Approximate values from a learned model (not simulated directly).

With ML-r²SCAN, we obtain for As3Ge4 in C2/m a lowest plasmon energy of 17.6 eV.

Calculations on Ti₄Cu₃B₂ in Pm3̄m with ML-r²SCAN yield a lowest plasmon energy of 16.1 eV.

Calculations on Zr₈Ge₂C₃Se₃ in P3̄m1 with ML-r²SCAN yield a lowest plasmon energy of 19.4 eV.

With ML-r²SCAN, we obtain for La₄GaV in P4/mcc a lowest plasmon energy of 11.4 eV.

Calculations on La3Rh7Pd2 in R-3m with ML-r²SCAN yield a lowest plasmon energy of 9.7 eV.

Calculations on Hf2Nb8Zn4Si4C in C2/m with ML-r²SCAN yield a lowest plasmon energy of 19.0 eV.

With ML-r²SCAN, we obtain for Sr₂AlWO₆ in Fm3̄m a lowest plasmon energy of 1.5 eV.

With ML-r²SCAN, we obtain for La₂Pt₄AlSn₃ in P4̄m2 a lowest plasmon energy of 13.2 eV.

Calculations on Ca3Cu2Sb7 in Cmmm with ML-r²SCAN yield a lowest plasmon energy of 13.9 eV.

With ML-r²SCAN, we obtain for Ni6CaGe in P4/mmm a lowest plasmon energy of 13.7 eV.

Calculations on LaMgGe₂ in Pnma with ML-r²SCAN yield a lowest plasmon energy of 13.9 eV.

With ML-r²SCAN, we obtain for Ho₂Al₆Te₉Pd₃Pt₃ in P3̄m1 a lowest plasmon energy of 16.6 eV.

With ML-r²SCAN, we obtain for Ni2PdCu3 in P4/mmm a lowest plasmon energy of 10.6 eV.

Calculations on TiGeGa in P4/nmm with ML-r²SCAN yield a lowest plasmon energy of 16.8 eV.

With ML-r²SCAN, we obtain for Au₅Si in Cmmm a lowest plasmon energy of 12.3 eV.

With ML-r²SCAN, we obtain for Ti4Zn3 in I4/mmm a lowest plasmon energy of 15.5 eV.

With ML-r²SCAN, we obtain for BaMgIn2Ga in I-4m2 a lowest plasmon energy of 10.8 eV.

Calculations on Ca2NiTe in Amm2 with ML-r²SCAN yield a lowest plasmon energy of 11.7 eV.

Calculations on LuF2 in Fm-3m with ML-r²SCAN yield a lowest plasmon energy of 2.1 eV.

Calculations on Sc₃Cr₃Zn in P31m with ML-r²SCAN yield a lowest plasmon energy of 13.8 eV.

With ML-r²SCAN, we obtain for Zr20Ge2Bi10As3P3Ru2 in P1 a lowest plasmon energy of 17.2 eV.

With ML-r²SCAN, we obtain for Mg₂ScAgGe₂Pb₃ in P6₃mc a lowest plasmon energy of 13.2 eV.

Calculations on Y3Zr6Se2S4 in R-3m with ML-r²SCAN+rVV10 yield a lowest plasmon energy of 17.9 eV.

With ML-r²SCAN, we obtain for Cu14NbIr in Cmmm a lowest plasmon energy of 12.2 eV.